hexagonal Zr (zirconium) (space group P6_3/mmc), dilute Ba dopant by ML-r2SCAN → heat of solution from its element 2.42 eV
rhombohedral Sb (antimony) (space group R-3m), dilute Sc dopant by ML-r2SCAN+rVV10 → heat of solution from its element -0.68 eV
omega-hafnium, dilute Cu dopant by ML-r2SCAN → heat of solution from its element 0.66 eV
W (space group Im-3m), dilute Co solute by ML-r2SCAN → heat of solution from its element 1.19 eV
In (space group I4/mmm), dilute Si solute by ML-r2SCAN → heat of solution from its element 1.24 eV
C (space group R-3m), dilute Ca solute by ML-r2SCAN+rVV10 → heat of solution from its element 6.64 eV
Ir (space group Fm-3m), dilute Ni solute by ML-r2SCAN → heat of solution from its element 0.22 eV
hexagonal Sc (scandium) (space group P6_3/mmc), dilute Si dopant by ML-r2SCAN → heat of solution from its element -1.39 eV